| Formula | Theory | Energy per unit area to separate the interface into unrelaxed slabs [J/m²] |
|---|---|---|
| ML ZrNCl on a PdBi₂ electrode | ML-r²SCAN+rVV10 | 0.29 |
| ML SnO on a VTe₂ electrode | ML-r²SCAN+rVV10 | 0.23 |
| ML MoSSe (Se side down) on an Al(100) electrode | ML-r²SCAN+rVV10 | 0.41 |
| ML TiS₃ on a Ti₂CCl₂ electrode | ML-r²SCAN+rVV10 | 0.28 |
| ML PdS₂ on a Nb(100) electrode | ML-r²SCAN+rVV10 | 6.98 |
| ML Bi₂Se₃ on a 1T-TaSe₂ electrode | ML-r²SCAN+rVV10 | 0.26 |
| ML GaS on a ZrSiTe electrode | ML-r²SCAN+rVV10 | 0.24 |
| ML WSi₂N₄ on a VTe₂ electrode | ML-r²SCAN+rVV10 | 0.29 |
| ML Bi₂Se₃ on a Sn(101) electrode | ML-r²SCAN+rVV10 | 0.41 |
| monolayer BiOCl on CoSi2(110) | ML-r²SCAN+rVV10 | 0.27 |
| ML MoSi₂N₄ on a TaN(100) electrode | ML-r²SCAN+rVV10 | 0.85 |
| ML Bi₂Te₃ on a VTe₂ electrode | ML-r²SCAN+rVV10 | 0.26 |
| ML MoS₂ on a Co(101̄0) electrode | ML-r²SCAN+rVV10 | 1.35 |
| ML ZrS₃ on a Zn(0001) electrode | ML-r²SCAN+rVV10 | 0.42 |
| monolayer WSi2N4 on ZrSiS | ML-r²SCAN+rVV10 | 0.32 |
| ML MoSSe (S side down) on a Sb(011̄2) electrode | ML-r²SCAN+rVV10 | 0.37 |
| ML HfS₂ on an Ir(100) electrode | ML-r²SCAN+rVV10 | 2.03 |
| ML GaTe on a HfTe₂ electrode | ML-r²SCAN+rVV10 | 0.23 |
| ML GaS on a CoSi₂(111) electrode | ML-r²SCAN+rVV10 | 0.30 |
| ML ZrNCl on a TiC(100) electrode | ML-r²SCAN+rVV10 | 0.37 |
| monolayer SnS on VS2 | ML-r²SCAN+rVV10 | 0.40 |
| ML Sb₂Te₃ on a Bi(0001) electrode | ML-r²SCAN+rVV10 | 0.34 |
| ML SnO on a Zr(0001) electrode | ML-r²SCAN+rVV10 | 1.55 |